Surrogate-model predictions

| crystal | functional | remark | work of separation [J/m²] |
|---|---|---|---|
| Os (0001)/Ti-terminated orthorhombic perovskite-type CaTiO3 (010) | ML-predicted r2SCAN+rVV10 | this method failed a lab check: a work of adhesion's change between two substrates | 1.67 |
| CsCl (110) [Pm-3m]/AuBr (001) [P42/ncm] interface | ML-predicted r2SCAN+rVV10 | - | 0.2 |
| I4/mcm CsN3(100) on Cmcm AgCuS(001) | ML-predicted r2SCAN+rVV10 | - | 0.44 |
| BaO2 (110) [I4/mmm]/Mg2NF (001) [I41/amd] interface | ML-predicted r2SCAN+rVV10 | - | 1 |